{"compound": "R-3c Zr3O(0001) on Fm-3m HfO2(110)", "method": "ML-r2SCAN+rVV10 with HSE06 band edges", "remark": "this method failed a lab check", "electron barrier [eV]": 1.00}
{"compound": "Cu(111) (Fm-3m) on top of As₂O₅(100) (P2₁2₁2₁)", "method": "ML-r2SCAN+rVV10 with HSE06 band edges", "remark": "this method failed a lab check", "electron barrier [eV]": 0.18}
{"compound": "Co(100) (Fm-3m) on top of TiO₂(101) (P4₂/mnm), coincidence cell 2", "method": "ML-r2SCAN+rVV10 with HSE06 band edges", "remark": "this method failed a lab check", "electron barrier [eV]": 0.63}
{"compound": "R-3c Ni3C(01-12) on P-3m1 BaMg2Sb2(0001)", "method": "ML-r2SCAN+rVV10 with HSE06 band edges", "remark": "this method failed a lab check", "electron barrier [eV]": 0.41}
{"compound": "YPd₃(110) (Pm-3m) on top of RbLaO₂(0001) (R-3m)", "method": "ML-r2SCAN+rVV10 with HSE06 band edges", "remark": "this method failed a lab check", "electron barrier [eV]": 3.97}
{"compound": "P6/mmm YB2(11-20) on Fm-3m MgO(100)", "method": "ML-r2SCAN+rVV10 with HSE06 band edges", "remark": "this method failed a lab check", "electron barrier [eV]": 2.51}
{"compound": "Ag(111) (Fm-3m) on top of Ba₂ZrO₄(001) (I4/mmm)", "method": "ML-r2SCAN+rVV10 with HSE06 band edges", "remark": "this method failed a lab check", "electron barrier [eV]": 2.16}
{"compound": "Bi(01-15) (R-3m) on top of ScN(100) (Fm-3m)", "method": "ML-r2SCAN+rVV10 with HSE06 band edges", "remark": "this method failed a lab check", "electron barrier [eV]": 0.20}
{"compound": "LaRh(010) (Cmcm) on top of ZnPtF₆(12-32) (R-3)", "method": "ML-r2SCAN+rVV10 with HSE06 band edges", "remark": "this method failed a lab check", "electron barrier [eV]": 0.85}
{"compound": "Fm-3m Rh(110) on I-4 Cu2ZnGeTe4(001)", "method": "ML-r2SCAN+rVV10 with HSE06 band edges", "remark": "this method failed a lab check", "electron barrier [eV]": 0.16}
{"compound": "Mo₃Si(111) (Pm-3n) on top of BaCu₂O₂(001) (I4₁/amd)", "method": "ML-r2SCAN+rVV10 with HSE06 band edges", "remark": "this method failed a lab check", "electron barrier [eV]": 0.62}
{"compound": "Nb(100) (Im-3m) on top of Pb₃O₄(100) (Pbam)", "method": "ML-r2SCAN+rVV10 with HSE06 band edges", "remark": "this method failed a lab check", "electron barrier [eV]": -0.02}
{"compound": "P42/mnm IrO2(110) on Ama2 Sr2GeSe4(100)", "method": "ML-r2SCAN+rVV10 with HSE06 band edges", "remark": "this method failed a lab check", "electron barrier [eV]": 1.44}
{"compound": "AuSn(10-10) (P6₃/mmc) on top of PbTe(100) (Fm-3m)", "method": "ML-r2SCAN+rVV10 with HSE06 band edges", "remark": "this method failed a lab check", "electron barrier [eV]": -0.23}
{"compound": "FeAl₆(001) (Cmcm) on top of AlN(0001)A (P6₃mc)", "method": "ML-r2SCAN+rVV10 with HSE06 band edges", "remark": "this method failed a lab check", "electron barrier [eV]": 2.43}
{"compound": "TiSi₂(021) (Cmcm) on top of AlN(10-10) (P6₃mc)", "method": "ML-r2SCAN+rVV10 with HSE06 band edges", "remark": "this method failed a lab check", "electron barrier [eV]": 2.41}